Estimated by a model fitted to DFT

monoclinic ZrO2, B replacing a Zr atom next to an O_i interstitial
functional: ML-predicted HSE06
binding energy of the neutral pair: 1.3 eV

bixbyite Y2O3, Sr on Y's site next to interstitial Cl
functional: ML-predicted HSE06
remark: shallow levels aren't counted
0/-1 level, VBM-referenced: 2.32 eV

silicon, nearest-neighbour configuration of the Pd_Si substitutional defect and substitutional N on the Si site
functional: surrogate HSE06
remark: shallow levels aren't counted
+1/0 thermodynamic level (from VBM): 0.42 eV

β-Si3N4, complex of Sn on the Si sublattice and an empty N lattice site at nearest-neighbour separation
functional: ML-estimated HSE06
binding energy (positive if they attract) (between neutral defects): 1.97 eV

bixbyite Sc2O3, complex of Li at a Sc site and a missing O atom
functional: ML-HSE06
complex binding energy, Li_Sc(-2) + v_O(+2) → Li_Sc–v_O(0): 1.86 eV

4H-SiC in P63mc, Ga_Si-In_Si complex
functional: ML-predicted HSE06
remark: shallow levels aren't counted
E(0/-1) − E_VBM: 0.37 eV

MgO, Fe on the Mg site paired with a Mg vacancy with charge -1, rock-salt
functional: ML-r2SCAN
long-range migration barrier: 2.36 eV

h-BN in P63/mmc, F at an interstitial site directly beside substitutional Zn on the B site
functional: ML-estimated HSE06
binding energy at E_F = the valence band's top: 0.85 eV

zinc-blende SiGe in F-43m, 1NN complex of the N-on-Si substitution with a single Si vacancy, an ordered alloy
functional: surrogate HSE06
remark: shallow levels aren't counted
CBM-referenced depth of ε(-2/-3): 0.01 eV

bixbyite In2O3 in Ia-3, Cu_In-Hf_In pair
functional: surrogate HSE06
remark: shallow levels aren't counted
0/-1 level, VBM-referenced: 1.44 eV

diamond, Sn on the C site next to a K atom at an interstitial site
functional: surrogate HSE06
binding energy (positive if they attract) (Sn_C(0) + K_i(+1) + 2 e⁻ → Sn_C–K_i(-1)): 0.3 eV

fluorite CeO2, Mg substituting for Ce directly beside an interstitial Cu atom
functional: estimated HSE06
neutral complex dissociation energy: 4.67 eV

zinc-blende InP, complex of oxygen at a phosphorus site and tungsten replacing an indium atom
functional: surrogate HSE06
neutral complex dissociation energy: 1.05 eV

β-Ga2O3 in C2/m, first-neighbour pair formed by O substituting for Ga and the Co interstitial
functional: ML-HSE06
remark: shallow levels aren't counted
transition level above valence band (+2/+1): 1.92 eV

rhombohedral LaAlO3, complex of tantalum substituting for aluminum and an extra, interstitial hydrogen atom
functional: ML-estimated HSE06
complex binding energy with E_F at the valence band's top: -0.17 eV

germanium, first-neighbour pair formed by Zn on the Ge sublattice and substitutional Te on the Ge site
functional: ML-HSE06
binding energy in the neutral charge state: 2.95 eV

zinc-blende GaAs, complex of H at an interstitial site and the Ca-on-Ga substitution at nearest-neighbour separation
functional: surrogate HSE06
binding energy in the neutral charge state: 2.14 eV

wurtzite AlN, C on Al's site next to interstitial K
functional: surrogate HSE06
remark: shallow levels aren't counted
+2/+1 level, VBM-referenced: 3.27 eV

CuAu-I ordered InGaAs2 in P-4m2, nearest-neighbor pair of a Na atom at an interstitial site and an Y atom occupying a Ga site, an ordered alloy
functional: estimated HSE06
binding energy at E_F = mid-gap: 0.1 eV

La2O3 in P-3m1, Cl migration by the interstitial mechanism, hexagonal, charge +3
functional: surrogate HSE06
migration barrier: 1.61 eV

cubic BAs in F-43m, Li_B substitutional defect and substitutional Zn on the B site side by side
functional: surrogate HSE06
remark: shallow levels aren't counted
thermodynamic +1/-1 level above the valence band: 0.27 eV

α-quartz SiO2, Te on O's site next to interstitial O
functional: surrogate HSE06
remark: shallow levels aren't counted
ε(+2/+1) − E_V: 0.89 eV

α-Al2O3, Si_O–V_O complex with charge 0
functional: estimated r2SCAN
hopping barrier for long-range diffusion: 3.61 eV

monoclinic HfO2, Y_Hf-Li_i pair
functional: ML-estimated HSE06
pair binding energy (Y_Hf(-1) + Li_i(+1) → Y_Hf–Li_i(0)): 0.32 eV